Surrogate-model predictions

Compound	Theory	Remark	Interface separation energy [J m-2]
ZrTe(101̄0)/RuSe₂(100)	surrogate r²SCAN+rVV10	this method failed a lab check: work of separation	0.46
In(110)/SrCaSn(100)	surrogate r²SCAN+rVV10	this method failed a lab check: work of separation	1.34
KCuO₂(110)/ZnSiO₃(100)	surrogate r²SCAN+rVV10	-	1.1
P6/mmm ThIr5(10-10) on Fm-3m Cu(110)	surrogate r²SCAN+rVV10	-	3.6
RuB₂(110)/IrO₂(100)	surrogate r²SCAN+rVV10	-	3.51
HfRu(110)/NiAl(110)	surrogate r²SCAN+rVV10	-	3.99
P6/mmm YGa2(10-11) on Fd-3m ScNi2(110)	surrogate r²SCAN+rVV10	-	3.17
Ni(100)/Pt₂Te₃(0001)	surrogate r²SCAN+rVV10	-	1.96